Machine-learning estimates, not calculations

{"compound": "corundum (Al2O3)", "system": "O atom at an interstitial site beside Li replacing an Al atom", "method": "estimated HSE06", "remark": "shallow levels aren't counted", "position of the -1/-2 level above the VBM [eV]": 2.45}
{"compound": "wurtzite GaN", "space_group": "P63mc", "system": "As on N's site next to Y on Ga's site", "method": "ML-estimated HSE06", "remark": "shallow levels aren't counted", "+2/+1 charge-state transition energy above the VBM [eV]": 0.12}
{"compound": "monoclinic HfO2", "space_group": "P21/c", "system": "substitutional Y on the Hf sublattice paired with a missing Hf atom", "method": "ML-predicted HSE06", "remark": "shallow levels aren't counted", "ε(0/-1) − E_V [eV]": 1.11}
{"compound": "beta-SiC", "system": "nearest-neighbor pair of S on the C site and a Ru_Si substitution", "method": "ML-estimated HSE06", "remark": "shallow levels aren't counted", "(+2/+1) level measured from the valence band maximum [eV]": 1.89}